Machine-learning estimates, not calculations

formula	theory	remark	work of separation [J/m²]
Al(001) on C-ended Ti3AlC(001) (antiperovskite structure)	ML-estimated r2SCAN+rVV10	this method has passed no lab check, and failed one on pairs that react	2.5
Pd-ended PdCoO<sub>2</sub>(0001) (delafossite structure)/tin(100) interface	ML-estimated r2SCAN+rVV10	this method has passed no lab check, and failed one on pairs that react	3.87
rhombohedral indium monoselenide (0001)/orthorhombic red lead (110) junction	ML-estimated r2SCAN+rVV10	-	0.26
L12 trinickel silicide (111)/hexagonal Ti<sub>2</sub>AlC(0001) junction	ML-estimated r2SCAN+rVV10	-	5.04
hexagonal cobalt(10-10)/hexagonal LiPd(10-11) junction	ML-estimated r2SCAN+rVV10	-	2.74
cubic rubidium iodide (110)/rhombohedral RbDyO<sub>2</sub>(10-14) junction	ML-estimated r2SCAN+rVV10	-	0.35
trigonal titanium diselenide (0001)/tetragonal silver indium selenide (110) junction	ML-estimated r2SCAN+rVV10	this method failed a lab check: work of separation	0.23
Pm-3m PrB6(111) on P4/nmm AcOCl(001)	ML-estimated r2SCAN+rVV10	this method failed a lab check: work of separation	0.37
Pd-ended PdCoO<sub>2</sub>(0001) (delafossite structure)/antimony(0001) interface	ML-estimated r2SCAN+rVV10	this method has passed no lab check, and failed one on pairs that react	2.61
AlB2-type yttrium disilicide (11-20)/D022 NbGa<sub>3</sub>(101) junction	ML-estimated r2SCAN+rVV10	-	2.26
beryllium aluminate (101) (olivine structure)/cobalt aluminide (110) interface	ML-estimated r2SCAN+rVV10	this method failed a lab check: a work of adhesion's change between two substrates	1.43
cubic SrMg(110)/monoclinic gallium oxide (100) junction	ML-estimated r2SCAN+rVV10	this method failed a lab check: work of separation	1.21
fcc aluminum(100)/chalcopyrite copper aluminum ditelluride (001) junction	ML-estimated r2SCAN+rVV10	this method failed a lab check: work of separation	0.87
P4/mbm RbAlF4(100) on P4/mmm K2PdCl4(111)	ML-estimated r2SCAN+rVV10	-	0.39
Cmcm Fe3Al2Si4(001) on P63/mmc Mg(10-10)	ML-estimated r2SCAN+rVV10	-	2.07
bcc tungsten(110)/trigonal magnesium chloride (0001) junction	ML-estimated r2SCAN+rVV10	this method failed a lab check: work of separation	0.18
orthorhombic Sr<sub>3</sub>As<sub>4</sub>(010)/cubic gallium phosphide (100) junction	ML-estimated r2SCAN+rVV10	-	0.98
Heusler Co<sub>2</sub>MnGe(111)/trigonal lanthanum oxide (01-11) junction	ML-estimated r2SCAN+rVV10	this method failed a lab check: work of separation	1.74
alumina(01−12) (corundum structure)/barium(110) interface	ML-estimated r2SCAN+rVV10	this method failed a lab check: a work of adhesion's change between two substrates	0.94
cubic strontium titanate (110)/cubic silicon(100) junction	ML-estimated r2SCAN+rVV10	-	1.99
hexagonal gallium(II) sulfide (0001)/tetragonal barium orthoplumbate (112) junction	ML-estimated r2SCAN+rVV10	-	0.29
rhombohedral yttrium oxyfluoride (0001)/hexagonal zinc sulfide (0001)B junction	ML-estimated r2SCAN+rVV10	-	0.41
cubic ruthenium aluminide (100)/orthorhombic dicobalt silicide (001) junction	ML-estimated r2SCAN+rVV10	-	4.85
hexagonal Pm(0001)/hcp osmium(10-11) junction	ML-estimated r2SCAN+rVV10	-	4.15